ML estimates for known or invented materials (not calculations).

formula	space group	case	theory	antisite pair formation energy (nearby sites) [eV]
Cu3V4Se8	Cm, monoclinic	copper–vanadium anti-site defect pair, charge: 0	ML-DFT (r2SCAN)	0.84
BaWO4	I41/a	Ba and W on each other's sites, charge: 0	ML-DFT (r2SCAN)	6.87